Machine-learning estimates, not calculations

Compound & Space group & Case & Method & Result \\
\hline
monoclinic HfO2 & P21/c & In on Hf's site next to Y on Hf's site & ML-estimated HSE06 & binding energy of the complex for Fermi level at the host's own trapped hole's level (positive means attraction) 0.85 eV \\
rock salt magnesium oxide & - & Ni substituting for Mg complexed with In substituting for Mg (NiMg–InMg) & ML-HSE06 & binding energy of the complex for In_{Mg} (q = +1) + Ni_{Mg} (q = -1) -> (In_{Mg}-Ni_{Mg}) (q = 0) (positive means attraction) 0.48 eV \\